- amorphous Er1O1.09N0.27 on GaN: ML-r2SCAN with hybrid band edges (remark: a learned potential made the glass; this method failed a lab check; 4f levels left out) electron barrier 1.03 eV
- PtPO4 [P21/c]: ML-r2SCAN meta-GGA static dielectric constant 7.8
- Cs2P2O5F2 [I-4]: ML-r2SCAN+rVV10 shear modulus 7.1 GPa
- CaBaMg2Te4 [I-42m]: ML-HSE06 with spin-orbit coupling predicted band gap 2.36 eV